Machine-learned estimates follow: all values approximate what the named method would give, and none is a calculation or measurement. Some random noise has been added.

If surrogate r2SCAN is used for a substitutional Be atom at the plane of contact between Sc2Pt (relaxed from COD 2106085) and Si(110) (remark: an idealized interface), the resulting segregation energy per atom (most stable interface position minus a position inside the semiconductor) is -2.17 eV.
In the case of the nearest-neighbour pair of Si occupying one Zn site and one Cu atom in place of a host Zn atom in wurtzite ZnO (remark: all defects neutral), the binding energy from surrogate HSE06 is 2.72 eV.
The surrogate r2SCAN result for the work of separation (relaxed separated slabs minus the joined interface, per unit area, with the impurity on its preferred side) of Ni(111) in contact with Ta-ended tungsten carbide-type TaN(0001) across an interface containing an amount of B equivalent to 1/2 ML (remark: not checked against measurements) is 5.3 J/m².
The pair stabilization energy (energy saved by combining two neutral defects into a neutral complex) obtained with surrogate HSE06 for a pair of adjacent defects in SiGe, ordered as zinc blende (the real alloy is random) comprising Zn substituting for Si and substitutional Pd on the Si site is 0.46 eV.
[surrogate r2SCAN+rVV10] The relaxed adhesion energy (work per area to split the interface, minimized over which surface keeps the impurity) for Ir(001) bonded to corundum-type Ga2O3(11-20) with an amount of B equivalent to 0.91 ML in between (remark: this method failed a lab check: a work of adhesion's change between two substrates) is 2.67 J/m2.
Here the pair binding energy for the 1NN complex of a single B atom replacing Ge with a single Sn atom replacing Ge in germanium (remark: all defects neutral) is given by surrogate HSE06 as -0.1 eV.
Density functional theory with surrogate HSE06 puts the defect-defect binding energy for P occupying one As site next to P substituting for Ga in GaAs (F-43m) (remark: all defects neutral) at 0.1 eV.
Within surrogate HSE06, the neutral-pair binding energy for the first-neighbour pair formed by the Sb_O substitutional defect and substitutional Se on the O site in rock-salt MgO comes to 0.4 eV.
This section concerns Ag(001) bonded to In2O3(0001) (corundum structure) with Cl at an areal density of 3.2 nm^-2 in between (remark: this method failed a lab check: a work of adhesion's change between two substrates), whose interfacial work of separation in surrogate r2SCAN+rVV10 is 0.66 J/m².
Q: What is the surrogate HSE06 pairwise binding energy for Sn substituting for Zn and the Sc_i defect side by side in zinc-blende ZnSe (remark: all defects neutral)? A: 1.21 eV.
With surrogate HSE06, the defect-defect binding energy for the nearest-neighbour configuration of Ba occupying one Ge site and Sn substituting for Ge in Ge (remark: all defects neutral) is 0.4 eV.
As for the nearest-neighbour configuration of the Ta-on-Al substitution and one F atom in place of a host O atom in Al2O3 (C2/m), the pair binding strength (energy by which the neutral pair lies below its separate neutral constituents) with surrogate HSE06 comes out at -1.12 eV.
For the binding energy (separated minus paired, all defects neutral) of one Ru atom in an interstitial position next to one In atom in place of a host Ge atom in SiGe (F-43m), surrogate HSE06 yields 1.2 eV.
In this work, the pair binding energy (energy of the isolated neutral defects minus that of the neutral pair) for a complex of the Co interstitial and Au substituting for Si at nearest-neighbour separation in Si at the surrogate HSE06 level is 1.53 eV.
Note that the surrogate HSE06 defect binding energy (pair and separate parts all uncharged, positive means bound) for a single In vacancy in zinc-blende InP after capturing interstitial Al is 5.2 eV.
Going by surrogate HSE06, the neutral-pair binding energy for one Zn atom in an interstitial position with the Hf-on-Ge substitution as its nearest neighbour in SiGe, ordered as zinc blende (the real alloy is random) should be about 1.1 eV.
For an extra W atom between lattice sites at the plane of contact between Ca (fcc) and SiGe(001) (remark: an idealized interface), the best-site segregation energy expected from surrogate r2SCAN is about -1.6 eV.
